A fitted model's guesses (not first-principles results).

[ML-DFT-r2SCAN] Ti on top of BP (001): interfacial energy = -0.47 J/m^2
[ML-r2SCAN+rVV10 with HSE06 band edges] pyrite-type PdAs2 (100)/hexagonal LaSeF (0001) contact, fit 4 (remark: this method failed a lab check): n-SBH = 1.08 eV
[ML-DFT-r2SCAN] AgAu3 (space group Imm2): predicted electronic band gap = 0.00 eV
[ML-DFT-r2SCAN] non-crystalline Si-Ta-Y-O-N (cation ratio Si:Ta:Y = 57:39:4, N/(N+O) = 0.06) (remark: a learned potential made the glass): per-atom formation energy = -2.82 eV per atom
[ML-r2SCAN+U+rVV10 and HSE06] SrMoTeO6 (space group P21212): static relative permittivity = 14.6
[ML-DFT-r2SCAN] Si on a-HfSiO4 (remark: a learned potential made the glass; this method failed a lab check): effective work function = 4.02 eV
[an ML model of a dielectric-dependent hybrid with spin–orbit coupling] β-In0.25Ga1.75O3/β-AlIn0.5Ga0.5O3 on β-Al0.5Ga1.5O3(001) (remark: this method failed a lab check): conduction band offset (second layer relative to the first layer) = 0.27 eV
[ML-r2SCAN+rVV10 with HSE06 band edges] hexagonal Ta3AlC2 (0001)/cubic MgAl2O4 (111) contact (remark: this method failed a lab check): n-SBH = 2.23 eV
[ML-DFT-r2SCAN] non-crystalline B0.67Si0.27La0.06Ox (remark: a learned potential made the glass): εs = 4.51
[ML-r2SCAN+U] Ge2MoO4 (space group Fdd2): hole mass = 2.37 m_0
[ML-r2SCAN with HSE06 band edges] NiPt15Se16 (space group Fmmm), V_Pt (remark: further charges may be stable): (0/-) thermodynamic transition level above the valence band edge = 0.36 eV
[ML-r2SCAN+rVV10 with HSE06 band edges] CaY6Zn2Se12 (space group P-421c), Zr_Ca, growth conditions most conducive to defect formation (remark: further charges may be stable): defect formation enthalpy with the Fermi energy at midgap = -0.34 eV